Machine-learning estimates, not calculations

compound; functional; remark; work of separation per unit area [J m⁻²]
R3̄m CuRhO₂(101̄1)/P3̄m1 SnS₂(0001); estimated r²SCAN+rVV10; -; 0.36
F4̄3m HoAuSn(110)/R3̄c LaAlO₃(112̄0); estimated r²SCAN+rVV10; -; 1.55
Fd3̄m MgCu₂(110)/P4₁32 Mo₃Al₂C(110); estimated r²SCAN+rVV10; -; 3.68
Pnnm RuP₂(101)/Fm3̄m CaS(100); estimated r²SCAN+rVV10; -; 0.77
Pm3̄m SmRh(110)/Pm3̄m Ti₃AlN(110); estimated r²SCAN+rVV10; -; 3.44
I4/mmm Na₄OI₂(001)/P2₁2₁2 As₂SO₆(001); estimated r²SCAN+rVV10; -; 0.26
Fm3̄m Co₂MnAl(100)/Fd3̄m TiW(100) [bcc (100)]; estimated r²SCAN+rVV10; -; 4.49
P6₃/mmc MnAs(101̄0)/P6/mmm ZrB₂(101̄1); estimated r²SCAN+rVV10; -; 2.07
Pm3̄n W(110)/P4̄m2 InGaAs₂(100) [zincblende (110)]; estimated r²SCAN+rVV10; this method failed a lab check: work of separation; 2.89
Pnma Co2Si(100) on P21/m MoTe2(001); estimated r²SCAN+rVV10; -; 1.72
P4/mmm NbIr(101) on R-3m Bi2Te3(0001); estimated r²SCAN+rVV10; this method failed a lab check: work of separation; 1.52
R3̄m LiPb(112̄0)/P4̄m2 AlInAs₂(100) [zincblende (110)]; estimated r²SCAN+rVV10; this method failed a lab check: work of separation; 0.76
Pm3̄m FeNi₃(100)/Pm3̄m CsPbCl₃(100); estimated r²SCAN+rVV10; this method failed a lab check: work of separation; 1.28
Fm3̄m NiO(100)/R3̄m Sr₃V₂O₈(011̄5); estimated r²SCAN+rVV10; -; 1
Fd3̄m Bi₂Ir₂O₇(110)/Pm3̄m BaZrO₃(110); estimated r²SCAN+rVV10; this method failed a lab check: work of separation; 1.83
Pm3̄m ScPt₃(100)/Pna2₁ CdP₂(100); estimated r²SCAN+rVV10; this method failed a lab check: work of separation; 2.09